ML-r²SCAN predicts that Ca2AgIn4Ga3 [P-4m2] has a ρλ figure of merit along the worst transport axis of 70 ×10⁻¹⁶ Ω m².

ML-r²SCAN gives Y2HfPt9 [P4/mmm] a ρλ figure of merit along the worst transport axis of 16.5 ×10⁻¹⁶ Ω m².

ML-r²SCAN predicts that Ba3Pt4Cu4 [Immm] has a ρλ figure of merit along the worst transport axis of 67 ×10⁻¹⁶ Ω m².

ML-r²SCAN predicts that ZrNb4Mo5 [P4/mmm] has a ρλ figure of merit along the worst transport axis of 10.1 ×10⁻¹⁶ Ω m².

ML-r²SCAN predicts that WRu3 [P63/mmc] has a ρλ figure of merit along the worst transport axis of 8.9 ×10⁻¹⁶ Ω m².

ML-r²SCAN gives Mg8RhGa2 [C2/m] a ρλ figure of merit along the worst transport axis of 20.0 ×10⁻¹⁶ Ω m².

ML-r²SCAN+rVV10 gives HfVP4 [P2/m] a ρλ figure of merit along the worst transport axis of 66 ×10⁻¹⁶ Ω m².

ML-r²SCAN predicts that Sc18Mn5Sn3Ir10 [Immm] has a ρλ figure of merit along the worst transport axis of 68 ×10⁻¹⁶ Ω m².

ML-r²SCAN predicts that Ni3VAu2S2 [Cmm2] has a ρλ figure of merit along the worst transport axis of 58 ×10⁻¹⁶ Ω m².

ML-r²SCAN gives Tb2LiGe2 [C2/m] a ρλ figure of merit along the worst transport axis of 58 ×10⁻¹⁶ Ω m².

ML-r²SCAN gives La3ZrN4 [R-3m] a ρλ figure of merit along the worst transport axis of 27.7 ×10⁻¹⁶ Ω m².

ML-r²SCAN gives Y2VGaN [P4/mmm] a ρλ figure of merit along the worst transport axis of 34.3 ×10⁻¹⁶ Ω m².

ML-r²SCAN+U gives Ag2GaO2 [P-3m1] a ρλ figure of merit along the worst transport axis of 75 ×10⁻¹⁶ Ω m².

ML-r²SCAN predicts that TiIn5PdRh3Au [P4mm] has a ρλ figure of merit along the worst transport axis of 25.3 ×10⁻¹⁶ Ω m².

ML-r²SCAN gives LaCo2Ni2Rh5 [R-3m] a ρλ figure of merit along the worst transport axis of 21.8 ×10⁻¹⁶ Ω m².

ML-r²SCAN predicts that V3Ni19BiRu3Au [R3m] has a ρλ figure of merit along the worst transport axis of 36.7 ×10⁻¹⁶ Ω m².